Properties predicted by machine learning for known or invented materials (not simulated directly)

ML-DFT (r2SCAN) run on Zr₆GeAs₃Bi₂ (space group No. 12) finished: interband part of Im ε(ω) at a photon energy of 3 eV = 15
ML-DFT (r2SCAN) run on Ta4Cr3Ni (space group Pmmm) finished: interband part of Im ε(ω) at a photon energy of 3 eV = 23
ML-DFT (r2SCAN) run on ZrMn6NbAl2B4 (space group P-43m) finished: interband part of Im ε(ω) at a photon energy of 3 eV = 16
ML-DFT (r2SCAN) run on LaMg₄Ni₂ (space group No. 136) finished: interband part of Im ε(ω) at a photon energy of 3 eV = 11
ML-DFT (r2SCAN) run on Ga9PtRh3Au2 (space group P3m1) finished: interband part of Im ε(ω) at a photon energy of 3 eV = 13
ML-DFT (r2SCAN) run on Ti₃Hf₃Ge₄ (space group No. 38) finished: interband part of Im ε(ω) at a photon energy of 3 eV = 14
ML-DFT (r2SCAN) run on Mn₂Ga₁₀Cu₃ (space group No. 162) finished: interband part of Im ε(ω) at a photon energy of 3 eV = 18
ML-DFT (r2SCAN) run on LaSc₁₂Mn₂Zn₅Ni₂ (space group No. 97) finished: interband part of Im ε(ω) at a photon energy of 3 eV = 12
ML-DFT (r2SCAN) run on AuCoAs (space group P-62m) finished: interband part of Im ε(ω) at a photon energy of 3 eV = 17
ML-DFT (r2SCAN) run on Ta₃V₃B₂C₄ (space group No. 48) finished: interband part of Im ε(ω) at a photon energy of 3 eV = 16
ML-DFT (r2SCAN) run on Sr₅GaFeAu₂ (space group No. 189) finished: interband part of Im ε(ω) at a photon energy of 3 eV = 4.9
ML-DFT (r2SCAN) run on Sc2IrCu3Ga4 (space group P-4m2) finished: interband part of Im ε(ω) at a photon energy of 3 eV = 11
ML-DFT (r2SCAN) run on BaCu₂Sn₂ (space group No. 12) finished: interband part of Im ε(ω) at a photon energy of 3 eV = 12
ML-DFT (r2SCAN) run on Ca₆Ni₂Ge (space group No. 71) finished: interband part of Im ε(ω) at a photon energy of 3 eV = 8
ML-DFT (r2SCAN) run on Au₆GaGe₂ (space group No. 12) finished: interband part of Im ε(ω) at a photon energy of 3 eV = 10
ML-DFT (r2SCAN) run on CaGa3Cu2Si2B3Ru2 (space group Amm2) finished: interband part of Im ε(ω) at a photon energy of 3 eV = 18
ML-DFT (r2SCAN) run on Lu2IrGe (space group Amm2) finished: interband part of Im ε(ω) at a photon energy of 3 eV = 11
ML-DFT (r2SCAN) run on Co₂CuSn (space group No. 38) finished: interband part of Im ε(ω) at a photon energy of 3 eV = 11
ML-DFT (r2SCAN) run on Ru₂AlB₂ (space group No. 139) finished: interband part of Im ε(ω) at a photon energy of 3 eV = 16
ML-DFT (r2SCAN) run on ErZnSi (space group No. 139) finished: interband part of Im ε(ω) at a photon energy of 3 eV = 15
ML-DFT (r2SCAN) run on Mg₃Fe₁₀IrPd₄ (space group No. 123) finished: interband part of Im ε(ω) at a photon energy of 3 eV = 13
ML-DFT (r2SCAN) run on LaNi₂GaSb (space group No. 11) finished: interband part of Im ε(ω) at a photon energy of 3 eV = 10
ML-DFT (r2SCAN) run on Ag₂As₃Se₆ (space group No. 12) finished: interband part of Im ε(ω) at a photon energy of 3 eV = 25
ML-DFT (r2SCAN) run on BaYZn4 (space group Immm) finished: interband part of Im ε(ω) at a photon energy of 3 eV = 6.3
ML-DFT (r2SCAN) run on MgYZn₄ (space group No. 71) finished: interband part of Im ε(ω) at a photon energy of 3 eV = 11
ML-DFT (r2SCAN) run on Mo₄Zr₂C₅ (space group No. 12) finished: interband part of Im ε(ω) at a photon energy of 3 eV = 15
ML-DFT (r2SCAN) run on Ta₆IrAu (space group No. 200) finished: interband part of Im ε(ω) at a photon energy of 3 eV = 18
ML-DFT (r2SCAN) run on MgWPdGe (space group No. 216) finished: interband part of Im ε(ω) at a photon energy of 3 eV = 16
ML-DFT (r2SCAN) run on BaScGa (space group P4/nmm) finished: interband part of Im ε(ω) at a photon energy of 3 eV = 11
ML-DFT (r2SCAN) run on Ca2Cu3In (space group P63/mmc) finished: interband part of Im ε(ω) at a photon energy of 3 eV = 6.6
ML-DFT (r2SCAN) run on Zr₄CAu₂P (space group No. 164) finished: interband part of Im ε(ω) at a photon energy of 3 eV = 13
ML-DFT (r2SCAN) run on LaAu₂Cu₃ (space group No. 191) finished: interband part of Im ε(ω) at a photon energy of 3 eV = 9